Estimates for ideal, clean interfaces

Crystal, Functional, Remark, Result
GaAs (110) grown on Ba2ZnAs2 (010), surrogate r2SCAN+rVV10, -, interface separation energy 0.54 J/m^2
ZrSi (010) grown on ZrW2 (100), surrogate r2SCAN+rVV10, -, interface separation energy 4.45 J/m^2
Zn(0001) on InTaO4(010) (wolframite structure), surrogate r2SCAN+rVV10, this method failed a lab check: a work of adhesion's change between two substrates, work of interfacial separation per unit area 0.88 J/m^2
Cu2ZnSnS4 (100) grown on PrN (100), surrogate r2SCAN+rVV10, -, interface separation energy 0.93 J/m^2
AlInN2 (100) [wurtzite (11-20)] grown on Li2S (111), surrogate r2SCAN+rVV10, -, interface separation energy 0.94 J/m^2
TaN (10-10) [P-62m] grown on LaOCl (001), surrogate r2SCAN+rVV10, this method failed a lab check: work of separation, interface separation energy 0.76 J/m^2
BaSe3 (001) grown on Cs2PtCl6 (100), surrogate r2SCAN+rVV10, -, interface separation energy 0.18 J/m^2
Pt2Ge (11-21) grown on Ca2SnO4 (010), surrogate r2SCAN+rVV10, this method failed a lab check: work of separation, interface separation energy 1.76 J/m^2
VN (100) grown on SrGa4 (112), surrogate r2SCAN+rVV10, -, interface separation energy 1.04 J/m^2
TiB (101) grown on LaZn5 (10-10), surrogate r2SCAN+rVV10, -, interface separation energy 3.21 J/m^2
Cu (100) grown on CaCN2 (01-12), surrogate r2SCAN+rVV10, this method failed a lab check: work of separation, interface separation energy 0.86 J/m^2
polar orthorhombic ZrO2 (110) grown on LiTa3O8 (110), surrogate r2SCAN+rVV10, -, interface separation energy 2.34 J/m^2
Mo3Ge (100) grown on InSe (0001) [P63/mmc], surrogate r2SCAN+rVV10, this method failed a lab check: work of separation, interface separation energy 1.56 J/m^2
ZrSiSe (001) grown on CrB (111), surrogate r2SCAN+rVV10, -, interface separation energy 0.91 J/m^2
P-62m Pd2Si(10-10) on Fm-3m RbBr(110), surrogate r2SCAN+rVV10, this method failed a lab check: work of separation, interface separation energy 0.52 J/m^2
Pm-3m TbMg(100) on Pnma CaSnO3(001), surrogate r2SCAN+rVV10, this method failed a lab check: work of separation, interface separation energy 3.55 J/m^2